Values estimated by a neural network for materials that may not exist:

crystal  symmetry  case  theory  remark  result
Sr3Ga2O6  I4/mmm  P on O's site, in the growth that favours it most  ML-r²SCAN with HSE06 band edges  further charges may be stable  defect formation energy with EF halfway between the VBM and CBM 3.48 eV
ZnCa2As2  Cmc2_1  Dy_Ca  ML-r²SCAN+rVV10 with HSE06 band edges  further charges may be stable; 4f levels left out  (1+/0) level relative to the valence band maximum 1.37 eV
interface between LaRh3 and CdS(000-1)  -  -  ML-r2SCAN  -  interfacial energy -0.96 J/m^2
RhCo2Zn  C2/m  -  ML-r2SCAN  -  plasma frequency ωp 5.51 eV
Al(100)/Mo3B2(201) interface  -  -  ML-r²SCAN+rVV10  this method failed a lab check  W_sep 3.52 J/m^2
ZnCs2O2  P1  -  ML-HSE06  -  static k value 10.5
amorphous Si78B14Ca8 oxide  -  -  ML-r²SCAN+rVV10  a learned potential made the glass  mass density (ρ) 2.26 g/cc
Sr2AgZn2V3O12  I41/acd  -  ML-r2SCAN  -  estimated bandgap 2.61 eV
interface between ZrN and ZnO(0001)  -  -  ML-r2SCAN  -  interfacial energy -2.34 J/m^2
Rb2SnTe3  Cm  -  ML-HSE06  -  estimated bandgap 1.53 eV
Sn3O3N2  Cmcm  N–O exchange defect, charge: 0  ML-r2SCAN  -  energy required to interchange two atoms on nearby lattice sites 1.48 eV
Os(0001) on BaO(001) (rock salt structure)  -  -  ML-r²SCAN+rVV10  this method failed a lab check  W_sep 0.98 J/m^2
Be3ZnCd4In2Te11  P-1  -  ML-r²SCAN+rVV10  -  shear modulus G 18.8 GPa
MgSe  Fm-3m  -  ML-r²SCAN+rVV10  -  estimated bandgap 2.44 eV
Ru(10-11)/ML BiOBr junction  -  -  ML-r²SCAN+rVV10 with HSE06 band edges  this method failed a lab check  electron barrier height -0.49 eV
Ru3PdZr11  Fm-3  diffusion of interstitial Zr, path: the easiest  ML-r²SCAN on a learned potential's paths  -  E_mig 0.62 eV
Fe3RhF12  C2  -  ML-r²SCAN+U  -  B0 49.7 GPa
amorphous SiO2/HfO2 stack with an oxide layer whose cations are 50% lutetium and 50% protactinium  -  -  ML-r2SCAN  a learned potential made the glass; this method failed a lab check; the HfO2 is largely crystalline  Vth shift -0.093 V
Al2ScHf4CN6  R-3m  -  ML-r2SCAN  -  estimated bandgap 0.00 eV
amorphous Ge38As20Se42  -  -  ML-r²SCAN+D3  a learned potential made the glass  formation energy -0.07 eV per atom
Ca4Bi2S  I41/acd  (001) surface  ML-r2SCAN  -  ionization potential (IP) 3.85 eV
amorphous 72.4Y2O3-18.1Bi2O3-9.5TiO2 (mol%)  -  -  ML-r2SCAN  a learned potential made the glass  static dielectric constant 20.5
monolayer PbI2 on Zn(10-10)  -  -  ML-r²SCAN+rVV10 with HSE06 band edges  this method failed a lab check  electron barrier height 0.01 eV
Sr6Al5Zn12In4Cu15S8  I4mm  -  ML-r2SCAN  -  shear modulus G 39.0 GPa
MoLiCsF6  P-31c  -  ML-r2SCAN  -  estimated bandgap 0.81 eV
CSO3ClF3  P2_1/c  (10-1) face  ML-r²SCAN+rVV10  -  ionization potential (IP) 8.48 eV
Os3Pt/a-ZrO2 gate stack  -  -  ML-r2SCAN  a learned potential made the glass  unrelaxed W_sep 2.03 J/m^2
amorphous Ag29As6Si8Te57  -  -  ML-r²SCAN+rVV10  a learned potential made the glass  tensile modulus 31.6 GPa
HfZrTiZn  P4mm  -  ML-r2SCAN  -  electron-phonon resistivity at 300 K 57 μΩ·cm
amorphous ScLuO3 on GaN  -  -  ML-r²SCAN with hybrid band edges  a learned potential made the glass; this method failed a lab check  conduction band offset Ec(insulator) − Ec(semiconductor) 1.60 eV
Zn(0001) on top of β-YF3-type YF3(111)  -  -  ML-r²SCAN+rVV10 with HSE06 band edges  -  electron barrier height 4.01 eV
interface of In0.3125Ga0.6875As0.4375P0.5625 with HgxMg1−xS (x = 0.125), coherently strained to (001)-oriented GaAs  -  -  ML-HSE06+SOC  this method failed a lab check  conduction band offset Ec(second layer) − Ec(first layer) 0.05 eV